Surrogate-model predictions for real and hypothetical materials (not first-principles results)

When In6Os2O (P21/c) is calculated with ML-r2SCAN, the transport spin polarization is 8 %.

We ran ML-r2SCAN+rVV10 on Rb6Sc3U3Sb3Te13 (Amm2) and found that its transport spin polarization is 31 %.

We ran ML-r2SCAN on Ti5CrFe15Co3Rh16 (Imm2) and found that its transport spin polarization is 42 %.

We ran ML-r2SCAN on Fe8Ge2Si3 (Pmmn, No. 59) and found that its transport spin polarization is 51 %.

We ran ML-r2SCAN+U on YbMg3Fe4O12 (ytterbium magnesium iron oxide) (Im-3, No. 204) and found that its transport spin polarization is 100 %.

We ran ML-r2SCAN+rVV10 on Rb2Ag2PuS6 (rubidium silver plutonium sulfide) (C2/m, No. 12) and found that its transport spin polarization is 86 %.

When Ni5SnAs2 (nickel tin arsenide) (I4/mmm, No. 139) is calculated with ML-r2SCAN, the transport spin polarization is 20 %.

When Ni5Ge (C2/m) is calculated with ML-r2SCAN, the transport spin polarization is 46 %.

We ran ML-r2SCAN on MnNd4N5 (Immm) (remark: 4f moments left out) and found that its transport spin polarization is 11 %.

We ran ML-r2SCAN on the Sr-Zr-Cu compound SrZrCu10 (Pmmm, No. 47) and found that its transport spin polarization is -5 %.

When Mg3Sc6Mn12GeW2 (C2/m) is calculated with ML-r2SCAN, the transport spin polarization is 19 %.

We ran ML-r2SCAN on the Co-Cd compound Co5Cd (Pmmn, No. 59) and found that its transport spin polarization is 77 %.

When In5ReSi3Ru11 (P-1) is calculated with ML-r2SCAN, the transport spin polarization is 9 %.

We ran ML-r2SCAN on Y12Ru3Pt2 (I4/mmm) and found that its transport spin polarization is 0 %.

When MnLa2N3 (manganese lanthanum nitride) (Immm, No. 71) is calculated with ML-r2SCAN, the transport spin polarization is 19 %.

When Fe2Co4Sb2PRh2 (Pc, No. 7) is calculated with ML-r2SCAN, the transport spin polarization is 60 %.

We ran ML-r2SCAN on YMnV10Co3AsN3 (P-3m1, No. 164) and found that its transport spin polarization is 0 %.

When the Th-Mo compound ThMo2 (Fd-3m, No. 227) is calculated with ML-r2SCAN, the transport spin polarization is -6 %.

We ran ML-r2SCAN on the Mg-Zn-In-Ni compound Mg16Zn5In8Ni2 (C2/m, No. 12) and found that its transport spin polarization is 20 %.

When the Nb-Ni-Co compound NbNi4Co (F-43m, No. 216) is calculated with ML-r2SCAN, the transport spin polarization is 1 %.

We ran ML-r2SCAN on Ni15CaSi4 (nickel calcium silicide) (P63/mmc, No. 194) and found that its transport spin polarization is 28 %.

When YOs4As2 (yttrium osmium arsenide) (P42/mnm, No. 136) is calculated with ML-r2SCAN, the transport spin polarization is 8 %.

When the Hf-Mn-Bi compound Hf4MnBi2 (Cm, No. 8) is calculated with ML-r2SCAN, the transport spin polarization is 12 %.

We ran ML-r2SCAN on the Pt-Ru-Sn compound Pt2Ru3Sn (P4/mmm, No. 123) and found that its transport spin polarization is 11 %.